Predictions of a model fitted to DFT for materials that may not exist.

cubic strontium sulfide (100)/tetragonal copper zinc germanium sulfide (001) interface by ML-r2SCAN+rVV10 with HSE06 band edges => electron barrier from Cu2ZnGeS4 into SrS 0.90 eV
cubic lanthanum aluminate (110)/cubic aluminum phosphide (110) interface by ML-r2SCAN+rVV10 with HSE06 band edges => electron barrier from AlP into LaAlO3 -0.44 eV
Fm-3m BaS(100) on I-42d CuGaTe2(110) by ML-r2SCAN+rVV10 with HSE06 band edges => electron barrier from CuGaTe2 into BaS 0.29 eV
tetragonal tin(IV) fluoride (001)/orthorhombic potassium niobate (100) interface by ML-r2SCAN+rVV10 with HSE06 band edges => electron barrier from KNbO3 into SnF4 -2.42 eV
tetragonal tin dioxide (100)/tetragonal zinc phosphide (001) interface by ML-r2SCAN+rVV10 with HSE06 band edges => electron barrier from Zn3P2 into SnO2 -1.48 eV
rhombohedral gallium oxide (01-12)/tin selenide (010) [Cmcm] interface by ML-r2SCAN+rVV10 with HSE06 band edges => electron barrier from SnSe into Ga2O3 0.74 eV
orthorhombic PtGeSe(100)/cubic silicon(111) interface, lattice match 3 by ML-r2SCAN+rVV10 with HSE06 band edges => electron barrier from Si into PtGeSe -0.30 eV
I41/a BaWO4(001) on P4mm SnZrO3(100) by ML-r2SCAN+rVV10 with HSE06 band edges => electron barrier from SnZrO3 into BaWO4 0.62 eV
P42/mnm MgH2(100) on Pnnm CaCl2(100) by ML-r2SCAN+rVV10 with HSE06 band edges => electron barrier from CaCl2 into MgH2 -1.03 eV
Cmc21 Rb2S3(110) on C2/c SnNb2O6(100) by ML-r2SCAN+rVV10 with HSE06 band edges => electron barrier from SnNb2O6 into Rb2S3 0.64 eV
rock-salt potassium fluoride (100)/cubic barium telluride (100) interface by ML-r2SCAN+rVV10 with HSE06 band edges => electron barrier from BaTe into KF 1.50 eV
rhombohedral RbLuO2(0001)/cubic hafnium oxide (110) interface, lattice match 3 by ML-r2SCAN+rVV10 with HSE06 band edges => electron barrier from HfO2 into RbLuO2 3.61 eV
fluorite calcium fluoride (111)/β-ZrMo2O8(001) interface by ML-r2SCAN+rVV10 with HSE06 band edges => electron barrier from ZrMo2O8 into CaF2 3.66 eV
hexagonal zinc oxide (11-20)/tetragonal zinc silicon arsenide (100) interface by ML-r2SCAN+rVV10 with HSE06 band edges => electron barrier from ZnSiAs2 into ZnO -1.25 eV
fluorite calcium fluoride (110)/orthorhombic As2SO6(001) interface by ML-r2SCAN+rVV10 with HSE06 band edges => electron barrier from As2SO6 into CaF2 2.40 eV
tetragonal strontium disulfide (001)/rhombohedral sodium yttrium sulfide (10-14) interface by ML-r2SCAN+rVV10 with HSE06 band edges => electron barrier from NaYS2 into SrS2 -0.84 eV
P2/c ScNbO4(110) on R-3m RbHoO2(10-14) by ML-r2SCAN+rVV10 with HSE06 band edges (remark: 4f levels left out) => electron barrier from RbHoO2 into ScNbO4 -0.92 eV
β-Lu2Si2O7(110)/rhombohedral SrNiF6(10-10) interface by ML-r2SCAN+rVV10 with HSE06 band edges => electron barrier from SrNiF6 into Lu2Si2O7 4.93 eV
rock-salt sodium hydride (100)/rhombohedral IGZO(11-20) interface by ML-r2SCAN+rVV10 with HSE06 band edges => electron barrier from InGaZnO4 into NaH 2.05 eV
rhombohedral lanthanum aluminate (0001)/kesterite CZTS(100) interface by ML-r2SCAN+rVV10 with HSE06 band edges => electron barrier from Cu2ZnSnS4 into LaAlO3 1.64 eV
cubic lead sulfide (100)/trirutile magnesium tantalate (100) interface, lattice match 2 by ML-r2SCAN+rVV10 with HSE06 band edges => electron barrier from MgTa2O6 into PbS -0.07 eV
rhombohedral RbSmO2(0001)/cubic SiGe(110) interface by ML-r2SCAN+rVV10 with HSE06 band edges (remark: 4f levels left out) => electron barrier from SiGe into RbSmO2 3.39 eV
pyrochlore gadolinium stannate (110)/pyrochlore calcium pyrotantalate (100) interface, lattice match 2 by ML-r2SCAN+rVV10 with HSE06 band edges (remark: 4f levels left out) => electron barrier from Ca2Ta2O7 into Gd2Sn2O7 -0.78 eV
Pnma YScO3(001) on Pnnm CaCl2(010) by ML-r2SCAN+rVV10 with HSE06 band edges => electron barrier from CaCl2 into YScO3 0.09 eV
cubic sodium chloride (100)/cubic barium stannate (100) interface, lattice match 2 by ML-r2SCAN+rVV10 with HSE06 band edges => electron barrier from BaSnO3 into NaCl 3.65 eV
F-43m LiAlSi(110) on Pnma GeS(100) by ML-r2SCAN+rVV10 with HSE06 band edges => electron barrier from GeS into LiAlSi -0.43 eV
6H silicon carbide (0001)B/trigonal hafnium diselenide (0001) interface by ML-r2SCAN+rVV10 with HSE06 band edges => electron barrier from HfSe2 into SiC 1.68 eV
tetragonal platinum(II) sulfide (101)/monoclinic niobium pentoxide (001) interface by ML-r2SCAN+rVV10 with HSE06 band edges => electron barrier from Nb2O5 into PtS 0.47 eV
orthorhombic silver sulfate (001)/rhombohedral In6WO12(0001) interface by ML-r2SCAN+rVV10 with HSE06 band edges => electron barrier from In6WO12 into Ag2SO4 0.37 eV
Cc Cu2GeSe3(010) on Fm-3m KBr(110) by ML-r2SCAN+rVV10 with HSE06 band edges => electron barrier from KBr into Cu2GeSe3 -2.40 eV
hexagonal BaAgSb(10-10)/CsCl-type thallium chloride (100) interface by ML-r2SCAN+rVV10 with HSE06 band edges => electron barrier from TlCl into BaAgSb 0.56 eV
cubic potassium hexafluorosilicate (110)/tetragonal copper gallium diselenide (101) interface by ML-r2SCAN+rVV10 with HSE06 band edges => electron barrier from CuGaSe2 into K2SiF6 3.39 eV